BiGaO5Sr (C2/c, no. 15), Bi vacancy hopping, ion charge: 2, path: the easiest by ML-r²SCAN on a learned potential's paths => E_mig 2.03 eV